# Properties predicted by machine learning for materials that may not exist (not simulated directly)

Q: What does ML-r2SCAN with HSE06 band edges give for the Li_Sr defect in Ga2SrGe2O8 (#14) (under the most favorable growth conditions for the defect) (remark: further charges may be stable)?
A: The formation energy with Fermi level in mid gap is 2.12 eV.